Surrogate-model predictions

[ML-HSE06 hybrid DFT] alpha-quartz SiO2 (P3_221), Cu-P pair (Cu_{i}–P_{Si}): binding energy Eb (> 0 is attractive) for P_{Si}⁺ + Cu_{i}²⁺ ⇌ (P_{Si}-Cu_{i})³⁺ = -2.03 eV
[ML-predicted HSE06 hybrid DFT] wurtzite BeO (P63mc), C on O's site next to Na on Be's site: binding energy Eb (> 0 is attractive) for C_{O}²⁺ + Na_{Be}⁻ ⇌ (C_{O}-Na_{Be})⁺ = 3.3 eV
[ML-HSE06 hybrid DFT] cubic Sc2O3 (Ia-3), Cu on Sc's site next to Sc on O's site: binding energy Eb (> 0 is attractive) for Cu_{Sc}⁻ + Sc_{O}⁵⁺ ⇌ (Cu_{Sc}-Sc_{O})⁴⁺ = 3.25 eV
[surrogate HSE06 hybrid DFT] HfZrO4 (Pc), N on O's site next to Si on Zr's site, an ordered alloy: binding energy Eb (> 0 is attractive) for neutral pair from neutral constituents = 0.67 eV
[surrogate HSE06 hybrid DFT] c-Si, Mn-P pair (Mn_{i}–P_{Si}): binding energy Eb (> 0 is attractive) for n-type limit, EF = Ec = 0.38 eV
[ML-HSE06 hybrid DFT] wurtzite GaN (P63mc), Li on Ga's site next to Zr on Ga's site: binding energy Eb (> 0 is attractive) for Li_{Ga}⁻ + Zr_{Ga}⁺ ⇌ (Li_{Ga}-Zr_{Ga})⁰ = 0.74 eV
[ML-HSE06 hybrid DFT] 2H-WS2, Fe-Cl pair (Fe_{i}–Cl_{S}): binding energy Eb (> 0 is attractive) for p-type limit, EF = Ev = -0.78 eV
[estimated HSE06 hybrid DFT] 4H-SiC, P-Ag pair (P_{C}–Ag_{Si}): binding energy Eb (> 0 is attractive) for Ag_{Si}⁻ + P_{C}⁺ ⇌ (Ag_{Si}-P_{C})⁰ = 0.95 eV
[ML-estimated HSE06 hybrid DFT] α-Ge, In-Co pair (In_{Ge}–Co_{Ge}): binding energy Eb (> 0 is attractive) for Co_{Ge}⁰ + In_{Ge}⁻ + h⁺ ⇌ (Co_{Ge}-In_{Ge})⁰ = 0.37 eV
[ML-HSE06 hybrid DFT] 2H-MoS2, Ge-Br pair (Ge_{Mo}–Br_{S}): binding energy Eb (> 0 is attractive) for n-type limit, EF = Ec = 1.09 eV
[ML-predicted HSE06 hybrid DFT] θ-Al2O3, S-Mo pair (S_{O}–Mo_{Al}): binding energy Eb (> 0 is attractive) for Mo_{Al}²⁺ + S_{O}⁺ ⇌ (Mo_{Al}-S_{O})³⁺ = 0.24 eV
[surrogate HSE06 hybrid DFT] monoclinic HfO2 (P21/c), interstitial F next to interstitial Li: binding energy Eb (> 0 is attractive) for F_{i}⁰ + Li_{i}⁺ ⇌ (F_{i}-Li_{i})⁺ = 0.45 eV
[ML-estimated HSE06 hybrid DFT] CuAu-I ordered InGaAs2 (P-4m2), W on Ga's site next to interstitial Li, an ordered alloy: binding energy Eb (> 0 is attractive) for W_{Ga}⁺ + Li_{i}⁺ + 2 e⁻ ⇌ (W_{Ga}-Li_{i})⁰ = -0.13 eV
[ML-estimated HSE06 hybrid DFT] wurtzite ZnO (P6_3mc), P-P pair (P_{O}–P_{O}): binding energy Eb (> 0 is attractive) for neutral pair from neutral constituents = 1.67 eV
[surrogate HSE06 hybrid DFT] β-Ga2O3 (C2/m), Se on O's site next to interstitial Ni: binding energy Eb (> 0 is attractive) for EF = Ev + Eg/2 = 0.2 eV
[ML-estimated HSE06 hybrid DFT] hafnon (HfSiO4), Na-Ge pair (Na_{i}–Ge_{Hf}): binding energy Eb (> 0 is attractive) for Ge_{Hf}²⁻ + Na_{i}⁺ ⇌ (Ge_{Hf}-Na_{i})⁻ = 1.61 eV
[ML-estimated HSE06 hybrid DFT] cubic diamond (C), Zn-Si pair (Zn_{C}–Si_{C}): binding energy Eb (> 0 is attractive) for Si_{C}⁰ + Zn_{C}²⁻ ⇌ (Si_{C}-Zn_{C})²⁻ = -1.95 eV
[ML-predicted HSE06 hybrid DFT] beta-Si3N4 (P6_3/m), Sr-Li pair (Sr_{Si}–Li_{Si}): binding energy Eb (> 0 is attractive) for Li_{Si}⁻ + Sr_{Si}⁰ ⇌ (Li_{Si}-Sr_{Si})⁻ = 2.56 eV
[estimated HSE06 hybrid DFT] C-type Y2O3, Li-Zn pair (Li_{i}–Zn_{Y}): binding energy Eb (> 0 is attractive) for Zn_{Y}⁻ + Li_{i}⁺ ⇌ (Zn_{Y}-Li_{i})⁰ = 0.93 eV
[ML-HSE06 hybrid DFT] zinc-blende GaSb, S-Mo pair (S_{Sb}–Mo_{Ga}): binding energy Eb (> 0 is attractive) for neutral pair from neutral constituents = 0.89 eV
[ML-estimated HSE06 hybrid DFT] zinc-blende BN, Na-Nb pair (Na_{i}–Nb_{B}): binding energy Eb (> 0 is attractive) for Nb_{B}⁺ + Na_{i}⁺ ⇌ (Nb_{B}-Na_{i})²⁺ = -0.09 eV
[ML-predicted HSE06 hybrid DFT] rutile TiO2 (P42/mnm), As on O's site next to F on O's site: binding energy Eb (> 0 is attractive) for As_{O}⁵⁺ + F_{O}⁺ ⇌ (As_{O}-F_{O})⁶⁺ = 0.06 eV
[estimated HSE06 hybrid DFT] InGaZnO4 (P2/m), Y-Ca pair (Y_{Zn}–Ca_{Zn}), an ordered alloy: binding energy Eb (> 0 is attractive) for Ca_{Zn}⁰ + Y_{Zn}⁺ ⇌ (Ca_{Zn}-Y_{Zn})⁺ = 0.07 eV
[ML-HSE06 hybrid DFT] sinoite (Si2N2O), Mn-Fe pair (Mn_{i}–Fe_{Si}): binding energy Eb (> 0 is attractive) for Fe_{Si}²⁻ + Mn_{i}⁰ ⇌ (Fe_{Si}-Mn_{i})²⁻ = 0.91 eV